At the ML-r2SCAN+rVV10 level, a NbPd₃(001)/Cu₂CdSnS₄(001) junction (remark: this method failed a lab check) shows an ideal work of separation (W_sep) of 2.63 J/m2.